Estimates, from a fitted model

Columns: ML-estimated energy gap [electron volts]; ML-estimated average volume per atom [Å³]
La1.6Sr0.4CdO4 3.89 15.6
CsZn4In5S12 2.79 24
In0.03Al0.97As 2.23 23
Rb0.14Cs0.86Cl 7.93 36
BaZrS0.48Se2.52 1.32 27
LiCrAs2O7 3.02 11.6
LiHg2GaSe4 1.39 25
Sr2Os2O7 0.22 12.9
CsRbBr3 3.17 42
Na6BaSe4 2.77 27
Hf0.5Si0.5C 1.60 12.2
SbIO 2.27 25
Sr0.3Ca0.7TiO3 3.30 11.5
Ga1.79Cu0.21S2.7 2.58 21
CsVAsO5 1.93 16.8
Tb2Cu2O5 2.09 13.2
In4PbS7 1.80 23
CuGa0.9In0.1Se2 1.59 22
Cs2Pt(IBr2)2 1.52 36
Rb2MoO3 1.72 19.3
CrSCl 1.62 20
La2ZrCuBi4O12 2.05 14.8
ZnCd0.8Mg0.2Te2 2.00 31
Ca5Ge2BeSO13 5.71 13.2